Surrogate-model predictions for known or invented materials (not first-principles results):

[ML-DFT (r2SCAN)] tetragonal hafnium titanium silicide (HfTi5Si4) in P4/m: Im ε_inter at ħω = 3 eV = 14
[ML-DFT (r2SCAN)] orthorhombic Ni6RuZn intermetallic in Fmmm: Im ε_inter at ħω = 3 eV = 13
[ML-DFT (r2SCAN)] orthorhombic PdMnRuPt intermetallic in Pmmm: Im ε_inter at ħω = 3 eV = 18
[ML-r²SCAN+rVV10] La2Pd4AgBi3 in P-4m2: Im ε_inter at ħω = 3 eV = 11
[ML-DFT (r2SCAN)] cubic rhodium iridium copper germanide (RhIrCuGe) in F-43m: Im ε_inter at ħω = 3 eV = 13
[ML-DFT (r2SCAN)] Y2PtCu in Fm-3m: Im ε_inter at ħω = 3 eV = 6.1
[ML-DFT (r2SCAN)] orthorhombic Ba2Co3Al5 intermetallic in Ibam: Im ε_inter at ħω = 3 eV = 11
[ML-DFT (r2SCAN)] La11Cu2Ag4Pd3 in P-3m1: Im ε_inter at ħω = 3 eV = 7.2
[ML-DFT (r2SCAN)] tetragonal La2B4CuP3 in P-4m2: Im ε_inter at ħω = 3 eV = 13
[ML-DFT (r2SCAN)] tetragonal TiMn3Pt12 intermetallic in P4/mmm: Im ε_inter at ħω = 3 eV = 20
[ML-DFT (r2SCAN)] pyrochlore yttrium iridate: Im ε_inter at ħω = 3 eV = 0.78
[ML-DFT (r2SCAN)] trigonal MgNi4Zn5 intermetallic in P-31m: Im ε_inter at ħω = 3 eV = 11
[ML-DFT (r2SCAN)] orthorhombic lanthanum copper bismuth phosphide (LaCuBiP) in Imm2: Im ε_inter at ħω = 3 eV = 15
[ML-DFT (r2SCAN)] Y2Al9Ga4Ag5 in P-6m2: Im ε_inter at ħω = 3 eV = 19
[ML-DFT (r2SCAN)] tetragonal ZnCu3Ni3PtAu in I-4m2: Im ε_inter at ħω = 3 eV = 11
[ML-DFT (r2SCAN)] Th2Ni2Ag3 in C2/m: Im ε_inter at ħω = 3 eV = 14